# A fitted model's guesses for real and hypothetical materials (not calculations)

Task: estimate the ML-r²SCAN result for SnZr20GeS36 [P3m1].
Answer: formation energy -1.71 eV atom⁻¹

Task: estimate the ML-r²SCAN result for a neutral N vacancy in Ba3AlN3 [P63/m] (N-rich).
Answer: ΔE_f 1.44 eV

Task: estimate the ML-r²SCAN result for the (101) Pt3Zr4 surface [I4/mmm].
Answer: work function Φ 3.46 eV

Task: estimate the ML-r2SCAN+rVV10 result for Zn(0001) on rock salt-type KBr(110) (remark: this method failed a lab check).
Answer: work of separation 0.34 J/m²

Task: estimate the ML model of the study of adsorption in HSE06 (starting from r2SCAN's structures) result for the (11-20) Rh3Pd7 surface [P6_3mc].
Answer: sulfur adsorption energy calculated with the HSE06 hybrid functional -2.05 eV

Q: What does ML-r²SCAN give for Cd2Cr5Zn3Sr10O30 [P-1] (remark: without LO-TO splitting)?
A: The ω_max(Γ) is 874 1/cm.

Q: What does ML-HSE give for RuTi13O26 [R-3m]?
A: The predicted band gap is 1.00 eV.

Task: estimate the ML-r2SCAN+rVV10 with HSE06 band edges result for Na(110) on ZrO2(210) (polar orthorhombic hafnia structure).
Answer: Φ_Bn 0.85 eV